Estimates, from a fitted model

# ML-estimated Young's modulus [GPa]; ML-estimated coefficient of linear thermal expansion [10⁻⁶/K]; ML-estimated mean atomic volume [Å³]; ML-estimated thermal conductivity [W/m·K]; ML-estimated Debye temperature θ_D [K]
HfNbTaTiMnC5 = 430 8.0 10.87 14.5 605
Co0.06Ti0.94B1.97 = 558 7.2 8.54 79 1161
BaN (#225) = 44 18.0 25.2 1.88 189
Ti0.83W0.17C (#225) = 490 7.7 10.35 29.3 799
NiB2 = 290 8.6 7.75 49.6 743
Fe0.98Ni0.02 = 200 11.9 11.79 73 459
Rh6Ni16Si7 = 220 11.8 11.54 10.3 408
ErSbO4 = 180 6.8 12.51 5.6 421
LaFeP (#62) = 120 10.9 19.65 3.24 324
Zr3SiC2 = 300 7.8 14.82 27.8 595
Rh3Si (#62) = 250 10.1 13.25 12.7 364
CsON5H = 15 34.8 15.76 1.06 180
Fe3.4Ge0.6N0.86 (#140) = 200 13.7 10.90 6.7 409
Na0.2Ar0.8 = 6.2 48.9 35.8 13.0 117
LaAl0.1Ni4.9 = 160 12.0 14.39 32.8 365
Fe1.31Ge2.69N0.86 = 190 12.8 13.69 5.3 403
Ni3.04Al0.88V0.072S0.008 = 220 12.3 11.33 21.0 470
MgCuC = 130 11.8 12.68 16.5 423
Mg2.98Y0.02Sb2 = 40 22.3 26.3 1.60 226
NbTl3O7 = 130 10.4 13.35 1.21 295
Sc2TaNbO8 = 210 5.2 11.56 3.62 522
Zn3Sn = 55 25.5 18.28 72 218
Lu0.75Pr0.25 = 60 10.3 30.3 10.9 170
Fe0.97Ni0.03 (#229) = 200 12.0 11.84 70 459
Mg0.9Sr0.1AgP3O9 = 90 9.9 12.65 1.56 453
Ta0.432Mn0.108Pt0.37H0.09 = 260 8.6 14.93 11.1 280
Hg5Ge2Se8S = 44 9.2 25.9 0.54 163
K3Na6Pd = 7.3 48.5 42.8 49.5 149
Zn8Ir5 = 170 10.7 14.61 29.7 304
Ta2SbC = 230 7.8 15.46 27.3 319
NdAl0.3B2.7O6 = 150 10.1 10.33 3.08 554
Ta0.2Mo0.8 = 320 5.6 15.93 126 409